Estimates only: a machine-learned model predicted what each named method would give, and no value below is a calculation or measurement. Some random noise has been added.

The ML-predicted HSE06 binding energy (energy released when two neutral defects form a neutral pair) for a substitutional Fe atom directly beside Sc on the Si sublattice in silicon is 2.0 eV.
The ML-predicted r2SCAN data give the segregation energy (best interface site versus semiconductor bulk, negative values favour pile-up) for substitutional Al at the interface of Si(001) with an overlayer of amorphous Y0.8Sr0.2O1.4 (remark: an idealized interface; a learned potential made the glass) as -1.00 eV.
Here the sequential binding energy (energy with which the preformed neutral cluster holds one further neutral interstitial) for the defect in Si made by adding interstitial Ti to a vacancy with four P on neighbouring lattice sites is given by ML-predicted HSE06 as 2.0 eV.
With the ML-predicted HSE06 functional, the defect-defect binding energy for Te on the F sublattice directly beside Cd on the Ca sublattice in fluorite CaF2 (remark: all defects neutral) works out to 0.66 eV.
ML-predicted HSE06 predicts the defect-pair binding energy for an extra Ta atom between lattice sites adjacent to Na at an interstitial site in bulk hexagonal BN (remark: all defects neutral) to be 1.1 eV.
The ML-predicted HSE06 prediction for the neutral binding energy (referenced to the two isolated neutral defects, positive if pairing is favoured) of a complex of the Mn_i defect and F on the Sb sublattice at nearest-neighbour separation in GaSb is 2.07 eV.
Density functional theory with ML-predicted HSE06 puts the binding energy for anatase TiO2 with Cl at an interstitial site sitting right next to F on the O sublattice (remark: all defects neutral) at 3.07 eV.
The predicted pair binding energy (energy of the isolated neutral defects minus that of the neutral pair) for a complex of Li substituting for Be and an interstitial S atom at nearest-neighbour separation in wurtzite BeO, using ML-predicted HSE06, is about 2.9 eV.
Property: capture energy (drop in energy on adding one neutral interstitial to the neutral cluster); system: a vacancy whose nearest neighbours include one Bi in silicon after capturing the F_i defect; ML-predicted HSE06 value: 2.4 eV.
For the work of separation (relaxed, with the impurity staying on whichever surface gives the lower energy) of Ru(0001) on baddeleyite-type HfO2(001) with Cl at a coverage of 0.85 ML trapped beneath the film (remark: this method failed a lab check: a work of adhesion's change between two substrates), ML-predicted r2SCAN+rVV10 yields 0.5 J/m².
Note on the F-on-O substitution adjacent to the Mn interstitial in hexagonal La2O3 (remark: all defects neutral): pairwise binding energy with ML-predicted HSE06 is -0.01 eV.
In the ML-predicted r2SCAN+rVV10 description of a film of Cu(001) on ZrO2(-111) (baddeleyite structure) with C at a dose of 1.0e15 cm^-2 at the interface (remark: this method failed a lab check: a work of adhesion's change between two substrates), the interfacial work of separation is 0.5 J/m2.
Using ML-predicted r2SCAN, we find that the segregation energy for an extra Au atom between lattice sites at the interface of Si(111) with an overlayer of Mg (remark: an idealized interface) is about -3.48 eV.
Applied to an interface holding F impurities at 8.0e14 cm⁻² between Cr(110) and baddeleyite-type HfO2(-111) (remark: this method failed a lab check: a work of adhesion's change between two substrates), ML-predicted r2SCAN+rVV10 gives the interfacial work of separation as 0.9 J/m2.
With the ML-predicted r2SCAN functional, the relaxed work of separation for the In(101)-on-Co2Si-type Ni2Si(210) interface carrying Cl at a coverage of 1/2 ML (remark: not checked against measurements) works out to about 1.3 J/m2.
The ML-predicted HSE06 result for the neutral complex binding energy of a vacancy left by a missing Zn atom immediately neighbouring Sc occupying one Zn site in ZnO (P63mc) is 2.9 eV.
Estimated relaxed adhesion energy (work per area to split the interface, minimized over which surface keeps the impurity) for the Pt(111)/rutile-type GeO2(110) boundary decorated with a sheet density of 9.8e14 Cl atoms per cm² (remark: this method failed a lab check: a work of adhesion's change between two substrates) (ML-predicted r2SCAN+rVV10): 0.7 J/m².
Note on Mo at an interstitial site with one Nb atom in an interstitial position as its nearest neighbour in InP (F-43m): complex binding energy (sum of the two neutral formation energies minus that of the neutral pair) with ML-predicted HSE06 is 1.77 eV.
